At the ML model of a dielectric-dependent hybrid with spin–orbit coupling level, K0.5Na0.5Ta0.75Nb0.25O3/K0.5Na0.5NbO3 on SrTiO3(001) (remark: this method failed a lab check) shows a hole barrier from the first layer into the second of -0.16 eV.
According to ML-r2SCAN, IrFeAs (P-62m) has an energy of formation of -0.04 eV/atom.
According to ML-HSE06 with spin–orbit coupling, the CdS–In0.3125Al0.6875As0.5625Sb0.4375 heterointerface on a (001) InP substrate (remark: this method failed a lab check) has a hole barrier from the first layer into the second of -1.63 eV.
According to ML-r2SCAN+rVV10 with HSE06 band edges, a Zn-on-In substitution in InGa2As3 (Cc) (remark: further charges may be stable) has a transition level above valence band (0/-1) of 0.00 eV.
At the ML model of a dielectric-dependent hybrid with spin–orbit coupling level, SrZrO3/La0.5Bi0.5Sc0.5In0.5O3 on PbZrO3(001) (remark: this method failed a lab check) shows a hole barrier from the first layer into the second of -1.06 eV.
At the ML-r2SCAN+rVV10 level, CaMgGa10O17 (P4mm) shows an energy of formation of -2.25 eV/atom.
According to ML-r2SCAN, an isolated Dy impurity in face-centered cubic Rh has a heat of solution from its element of -1.24 eV.
According to ML-HSE06 with spin–orbit coupling, the Ga0.6875In0.3125N–In0.25Al0.125Ga0.625N heterointerface on a (10−10) GaN substrate (remark: this method failed a lab check) has an electron barrier from the first layer into the second of 0.29 eV.